Machine-learning estimates, not calculations

According to surrogate r²SCAN+rVV10, the Rh(001)/Zr-terminated ZrB2(0001) interface (remark: this method has passed no lab check, and failed one on pairs that react) has an ideal work of separation (W_sep) of 6.3 J m-2. According to surrogate r²SCAN+rVV10, NiTe2(0001) deposited on Sr3Ti2O7(001) (remark: this method failed a lab check: work of separation) has a separation work of 0.38 J m-2. According to surrogate r²SCAN+rVV10, GdGaO3(001) deposited on SrTiO3(110) has a separation work of 3.13 J m-2. At the surrogate r²SCAN+rVV10 level, NiAs(10-11) deposited on TiSi2(111) (Fddd) shows a separation work of 2.68 J m-2. According to surrogate r²SCAN+rVV10, Ir(111) on B-ended MoB2(0001) (rhombohedral MoB2 structure) (remark: this method has passed no lab check, and failed one on pairs that react) has an ideal work of separation (W_sep) of 4.09 J m-2. According to surrogate r²SCAN+rVV10, TaB2(10-11) deposited on SnSe(100) (Pnma) (remark: this method failed a lab check: work of separation) has a separation work of 0.84 J m-2. According to surrogate r²SCAN+rVV10, TbTe(100) deposited on TiS2(0001) (remark: this method failed a lab check: work of separation) has a separation work of 1.18 J m-2. According to surrogate r²SCAN+rVV10, CaZnF4(001) deposited on monoclinic BiVO4(010) has a separation work of 1.3 J m-2. According to surrogate r²SCAN+rVV10, the Sr(001)/SrVO3(110) interface (remark: this method has passed no lab check, and failed one on pairs that react) has an ideal work of separation (W_sep) of 1.61 J m-2. At the surrogate r²SCAN+rVV10 level, Ni3C(10-14) deposited on ZnWO4(111) (remark: this method failed a lab check: work of separation) shows a separation work of 1.66 J m-2. At the surrogate r²SCAN+rVV10 level, the Be(0001)/Ti-terminated Ti2AlC(0001) interface (remark: this method has passed no lab check, and failed one on pairs that react) shows an ideal work of separation (W_sep) of 4.43 J m-2. According to surrogate r²SCAN+rVV10, Pm-3m Ti3AlN(100) on Fd-3m LiZn(110) has a separation work of 2.06 J m-2. At the surrogate r²SCAN+rVV10 level, ThSe(100) deposited on Ru(0001) shows a separation work of 2.8 J m-2. At the surrogate r²SCAN+rVV10 level, Y2O3(110) deposited on ZnTe(110) shows a separation work of 0.55 J m-2. According to surrogate r²SCAN+rVV10, BiPO4(10-10) deposited on BaSe(100) has a separation work of 0.59 J m-2. At the surrogate r²SCAN+rVV10 level, Pmmn Cu3Al(100) on I-42d CuInS2(101) (remark: this method failed a lab check: work of separation) shows a separation work of 1.32 J m-2. At the surrogate r²SCAN+rVV10 level, bcc W(111) deposited on cubic C(111) (remark: this method failed a lab check: work of separation) shows a separation work of 5.94 J m-2. At the surrogate r²SCAN+rVV10 level, TaMoN(001) deposited on TlBr(110) (remark: this method failed a lab check: work of separation) shows a separation work of 0.82 J m-2. According to surrogate r²SCAN+rVV10, RhSi(111) deposited on Bi2O2Se(112) (remark: this method failed a lab check: work of separation) has a separation work of 1.72 J m-2. At the surrogate r²SCAN+rVV10 level, Cmcm YSi(111) on C2/m Al2O3(100) (remark: this method failed a lab check: work of separation) shows a separation work of 0.59 J m-2. According to surrogate r²SCAN+rVV10, P4/mbm Ta3B2(111) on Cmcm KCuO2(010) (remark: this method failed a lab check: work of separation) has a separation work of 4.27 J m-2. At the surrogate r²SCAN+rVV10 level, I4/mcm Nb5Si3(101) on R-3m PtCoO2(0001) shows a separation work of 6.34 J m-2. According to surrogate r²SCAN+rVV10, Ge(110) deposited on NdSF(001) has a separation work of 0.74 J m-2. At the surrogate r²SCAN+rVV10 level, Ni3P(110) deposited on ZnSnSb2(110) (remark: this method failed a lab check: work of separation) shows a separation work of 1.47 J m-2.